Ru5Si3(010)/SrN6(011) | ML-r2SCAN+rVV10 with HSE06 band edges (remark: this method failed a lab check) | Schottky barrier height for electrons 2.2 eV
orthorhombic BeZn2P6 (Pna2_1), P vacancy | ML-DD-RSH-CAM (remark: further charges may be stable) | (0/1+) donor level above the valence band 0.9 eV